Predictions of a model fitted to DFT for materials that may not exist (not calculations)

With ML-DFT (r2SCAN), we obtain for La2PdAuGe2 [P-6m2] a highest plasma frequency of 3.6 eV.

With ML-DFT (r2SCAN), we obtain for ZrTi2Co3 [P4/mmm] a highest plasma frequency of 4.2 eV.

With ML-DFT (r2SCAN), we obtain for tetragonal Rh1 Sc5 Sr2 [#140] a highest plasma frequency of 1.8 eV.

Calculations on trigonal Ga1 La1 P1 Pd8 Sc2 [#156] with ML-DFT (r2SCAN) yield a highest plasma frequency of 3.0 eV.

Calculations on monoclinic Ga1 Sr2 Zn1 [#11] with ML-DFT (r2SCAN) yield a highest plasma frequency of 3.7 eV.

With ML-DFT (r2SCAN), we obtain for orthorhombic Mg1 Mn1 Zn14 [#74] a highest plasma frequency of 5.3 eV.

Calculations on orthorhombic Ga1 Hf1 Li2 Zr1 [#26] with ML-DFT (r2SCAN) yield a highest plasma frequency of 3.9 eV.

Calculations on orthorhombic Hf2 K1 S4 [#69] with ML-DFT (r2SCAN) yield a highest plasma frequency of 3.3 eV.

Calculations on orthorhombic Al1 Lu4 P2 Pd2 Pt2 [#35] with ML-DFT (r2SCAN) yield a highest plasma frequency of 3.9 eV.

With ML-DFT (r2SCAN), we obtain for trigonal Ni26 P10 Ti3 [#156] a highest plasma frequency of 1.9 eV.

Calculations on Ta2Ti3Ru [Cmmm] with ML-DFT (r2SCAN) yield a highest plasma frequency of 5.2 eV.

With ML-r²SCAN+rVV10, we obtain for orthorhombic Ba2 Mg2 Sb3 [#51] a highest plasma frequency of 1.3 eV.